Values estimated by a neural network (not simulated directly)

The (100) face of ZnCoCr₄O₈ in F4̄3m, no. 216 was studied in ML-r2SCAN+U+rVV10, where its surface energy equals 2.07 J m-2.

The (102) face of AgHg₂GaTe₄ in I4̄, no. 82 was studied in ML-r2SCAN+rVV10, where its surface energy equals 0.34 J m-2.

Within ML-r2SCAN+U+rVV10, the (001) face of Si₂S in P1̄, no. 2 is found to have a surface energy of 0.16 J m-2.

Within ML-r2SCAN, the (110) surface of Dy2O2S in F-43m is found to have a surface energy of 1.24 J m-2.

The (112) surface of Be5Te3S2 in I-4m2 was studied in ML-r2SCAN, where its surface energy equals 0.46 J m-2.

The (120) face of Al₁₅YO₁₆Se₈ in Cm, no. 8 was studied in ML-r2SCAN, where its surface energy equals 0.96 J m-2.

The (011̄) face of Ac₃Ta₃Sn₄Pb₂O₁₈ in P1̄, no. 2 was studied in ML-r2SCAN, where its surface energy equals 0.60 J m-2.

Within ML-r2SCAN, the (001) face of SrScRh₃Sn₂ in P4/nmm, no. 129 is found to have a surface energy of 0.38 J m-2.